Approximate values from a learned model (not first-principles results):

- NbCsB$_{2}$O$_{6}$ (space group Pmn2$_{1}$, No. 31), Zn-for-B substitution: ML-r2SCAN with HSE06 band edges (remark: further charges may be stable) (0/-) charge transition level above the VBM 1.6 eV
- Ba2MgSc6O12 (space group R-3): ML-r2SCAN meta-GGA (remark: without LO-TO splitting) top zone-centre optical mode 682 1/cm
- PuB2N (space group R-3m): ML-r2SCAN, quasi-harmonic to first order r²SCAN orientation-averaged coefficient of linear thermal expansion at room temperature 7 ppm/K
- La2Cr4B9Pd3 (space group I4mm): ML-r2SCAN meta-GGA ΔH_f -0.4 eV per atom
- Al2Se3 (space group R-3c), (0001) surface, from the bulk band edges: ML-r2SCAN meta-GGA E_vac − E_VBM 6.7 eV
- NaAg3B20S32 (space group C2), 300 K: ML-r2SCAN+rVV10 isotope-pure lattice thermal conductivity (LTC) 1.5 W/m·K
- ZnP2S6 (space group C2/c): ML-r2SCAN+rVV10 static dielectric constant 9
- LiZrVFe2Br14 (space group P63): ML-HSE06 hybrid DFT estimated energy band gap 2.3 eV
- Ca17W63Zr20 metallic glass: ML-r2SCAN meta-GGA (remark: a learned potential made the glass) material density 11.1 g/cm3
- RuB2 on a Ga2AsP(001) substrate: ML-r2SCAN meta-GGA interfacial energy per unit area (γ_int) 1.5 J/m^2
- Fe(110) deposited on WSi2(001): ML-r2SCAN+rVV10 (remark: this method failed a lab check) ideal work of separation 4.3 J/m^2
- Ir2MgAl6Si4 (iridium magnesium aluminum silicide) (space group R-3m): ML-r2SCAN meta-GGA ΔH_f -0.4 eV per atom
- NaMnPO4 (space group Ama2): ML-r2SCAN+U and HSE06 static dielectric constant 9
- Zn2SeS (space group R3m): ML-r2SCAN+rVV10 hole mass 0.7 mₑ
- Li2BaSnS4 (lithium barium tin sulfide) (space group I-42m), (100) face: ML-r2SCAN meta-GGA E_vac − E_VBM 6.6 eV
- a-Ge0.53Hf0.47OxNy (N/(N+O) = 0.21): ML-r2SCAN with HSE06's shift (remark: a learned potential made the glass; this method failed a lab check) estimated optical band gap E_g from the Tauc plot 3.9 eV